ML-r²SCAN+rVV10 with HSE06 band edges gives rhombohedral RbNdSe2(0001) with a cubic SiC2N4(111) overlayer (remark: 4f levels left out) a hole barrier from the film into the substrate of -2.03 eV. ML-r²SCAN+rVV10 with HSE06 band edges gives F-43m CdSe(110) on P63/mmc LiO(11-20) a hole barrier from the film into the substrate of 1.11 eV. ML-r²SCAN+rVV10 with HSE06 band edges predicts that orthorhombic Ag3PS4(010) with a rhombohedral GeSb2Te4(0001) overlayer has a hole barrier from the film into the substrate of 1.15 eV. ML-r²SCAN+rVV10 with HSE06 band edges predicts that tetragonal Rb2CaH4(001) with a hexagonal AlN(11-20) overlayer has a hole barrier from the film into the substrate of 1.23 eV. ML-r²SCAN+rVV10 with HSE06 band edges predicts that tetragonal Ag2BaGeS4(001) with a cubic ZnTe(110) overlayer has a hole barrier from the film into the substrate of 0.30 eV. ML-r²SCAN+rVV10 with HSE06 band edges gives Fdd2 PdF4(100) on P63/mmc GaS(0001) a hole barrier from the film into the substrate of -1.85 eV. ML-r²SCAN+rVV10 with HSE06 band edges predicts that tetragonal BaSrTi2O6(110) [perovskite (100)] with an antifluorite Be2C(111) overlayer has a hole barrier from the film into the substrate of 3.04 eV. ML-r²SCAN+rVV10 with HSE06 band edges gives tetragonal La2O2Te(101) with a hexagonal BN(0001) overlayer, coincidence cell 3 a hole barrier from the film into the substrate of -3.78 eV.